Surrogate-model predictions

Crystal	Theory	Remark	Work of separation [J/m²]
GeS₂(001) deposited on TlInSe₂(100)	ML-estimated r²SCAN+rVV10	-	0.2
LiC(101) deposited on La₂O₂Se(01-11)	ML-estimated r²SCAN+rVV10	-	0.93
Pnma ZrGe(001) on Pm-3m Cu3Au(110)	ML-estimated r²SCAN+rVV10	-	2.56
VB₂(10-12) deposited on Na₃AgO₂(110)	ML-estimated r²SCAN+rVV10	this method failed a lab check: work of separation	2.36
Hf(0001) on Ti-ended Ti2AlC(0001) (211 MAX structure)	ML-estimated r²SCAN+rVV10	this method has passed no lab check, and failed one on pairs that react	4.2
Ni₂Si(001) deposited on LaRu₂(111)	ML-estimated r²SCAN+rVV10	-	3.21
CdAs₂O₆(10-11) deposited on Te₃SeO₈(001)	ML-estimated r²SCAN+rVV10	-	0.65
TcP₃(100) deposited on Tm₂O₂S(0001)	ML-estimated r²SCAN+rVV10	-	1.2
TaNi₂(001) deposited on NbSi₂(10-10)	ML-estimated r²SCAN+rVV10	-	4.59
Pm-3m HfRu(111) on F-43m AlAs(110)	ML-estimated r²SCAN+rVV10	this method failed a lab check: work of separation	2.98
V₃Si(100) deposited on PrHg(111)	ML-estimated r²SCAN+rVV10	-	2.65
SrMg₂N₂(0001) deposited on InSe(0001) [P-6m2]	ML-estimated r²SCAN+rVV10	-	0.44
CuZn(110)–ZnF₂(100) (rutile structure) interface	ML-estimated r²SCAN+rVV10	this method has passed no lab check, and failed one on pairs that react	0.39
Rb₂O(110) deposited on SrNiF₆(10-10)	ML-estimated r²SCAN+rVV10	-	1.81
Mo(110) deposited on YI₃(0001)	ML-estimated r²SCAN+rVV10	this method failed a lab check: work of separation	0.53
CoAl(110) deposited on Ta₂B(001)	ML-estimated r²SCAN+rVV10	-	4.47
Fd-3m LaNi2(111) on P6222 TaGe2(0001)	ML-estimated r²SCAN+rVV10	-	2.71
FeCo(110) deposited on TiO(201)	ML-estimated r²SCAN+rVV10	-	3.35
TiAl(101) deposited on GdGaO₃(001)	ML-estimated r²SCAN+rVV10	this method failed a lab check: work of separation	2.29
Cr₃C(011) deposited on NaNO₃(10-14)	ML-estimated r²SCAN+rVV10	this method failed a lab check: work of separation	1.94
PtCoO₂(0001) deposited on SrCaGe(100)	ML-estimated r²SCAN+rVV10	this method failed a lab check: work of separation	3.39
cubic C(100) deposited on CaZnF₄(001)	ML-estimated r²SCAN+rVV10	-	0.4
Nb₅Si₃(100) deposited on TbZn(100)	ML-estimated r²SCAN+rVV10	-	3.37
Pm-3n Nb3Pt(110) on P63/mmc MnSb(10-10)	ML-estimated r²SCAN+rVV10	-	3.1